* P-3m1 HfS2(0001) with a P42/mnm TaO2(110) overlayer: ML-r²SCAN+rVV10 (remark: this method failed a lab check) W_sep 0.52 J m⁻²